README: all listed values are machine-learned estimates of what the stated method would give and should not be cited as calculations or measurements. Some random noise has been added.

According to ML-predicted r2SCAN, the minimum segregation energy (interface minus semiconductor interior, at the most favourable site) for the Sn_Si substitutional defect located at the SiGe(001)/Sb (arsenic type) boundary (remark: an idealized interface) equals -0.2 eV.
Here the interface segregation energy for substitutional antimony on the Ge site at the interface that Ge(001) forms with V$_{5}$Si$_{3}$ (relaxed from COD 1539602) (remark: an idealized interface) is given by ML-predicted r2SCAN as -1.3 eV.
[ML-predicted HSE06] The E_bind (positive = bound) for neutral pair from neutral constituents for a vacancy of O next to interstitial Nb in monoclinic HfO2 (P21/c) is 1.1 eV.
The ML-predicted r2SCAN functional places the best-site segregation energy (interface minus semiconductor interior) for a single manganese interstitial at the interface between Y$_{5}$Ge$_{3}$ and Si(001) (remark: an idealized interface) at about -1.87 eV.
If ML-predicted HSE06 is used for an Ag_Ge-Ag_Ge pair in Ge, the resulting E_b (neutral defects, energy released on pairing) is 0.9 eV.
What does ML-predicted HSE06 give for the E_bind (neutral pair from neutral constituents, energy cost of separating the pair) of the vacancy–Sb complex (Vac_Ga–Sb_As) in CuAu-type In0.5Ga0.5As (an ordered alloy)? 0.5 eV.
Question: For interstitial boron at the boundary between Si(110) and a film of Er$_{3}$Si$_{5}$ (remark: an idealized interface), what is the dopant segregation energy (best interface site relative to the semiconductor interior, negative if the interface is preferred) in ML-predicted r2SCAN? Answer: about -4.8 eV.
Going by ML-predicted HSE06, the association energy for neutral pair from neutral constituents (energy released on pairing) for As_Si–Zr_Ge in zinc blende SiGe (an ordered alloy) should be 1.3 eV.
For Ge-site Ag paired with O-site Se (AgGe–SeO) in tetragonal germanium dioxide, the ML-predicted HSE06 binding energy (positive if they attract) (between neutral defects) is 1.07 eV.
